Estimates, from a fitted model

ML-estimated band-gap energy [eV]:
HoInSiO5 | 5.00
Mo0.7W0.3S0.62Se1.38 | 1.66
Eu3BS3O3 | 1.79
Ga2HgTeSe3 | 1.71
Ca0.25Mn0.75PH7CNO5 | 4.52
GaAs0.996O0.004 | 1.36
B7Sb3As4 | 1.53
Cd0.06Zn0.94In2S4 | 2.73
In20Sb6S38 | 1.93
Si0.41TePb0.59 | 0.60
RbZr0.6W1.4O6 | 3.52
Ag3ScCo2O6 | 1.81
CsAl0.8W1.2O6 | 4.07
LiBaN (space group P42/mmc) | 1.16
YTlSe2 (space group R-3m) | 1.56
MnIn2PbSe5 | 1.38
Cs2Ba3S4 | 3.71
Ag6PBrO5 | 2.08
K3Ag9(PSe4)4 | 2.01
Zn0.2Hg0.8Se | 0.40
Ag3SBr0.09I0.91 | 1.00
Mg4Se8Sb3Cl | 1.53
Rb2Ti(AuS2)2 | 2.27
KEu0.6Er0.4SiS4 | 1.86
BaGaBO4 | 5.17
LaS3 | 2.37
Al2Se0.02O2.98 | 8.04
ordered ZnSb0.5P1.5 (space group P63mc) | 1.31
Li2SnSe0.06Te0.94O6 | 3.99
Ba2Ti0.5Zr0.5Si2O8 | 4.32
Cd0.89Ca0.11S | 2.58
Sr0.98Ca0.02O | 5.72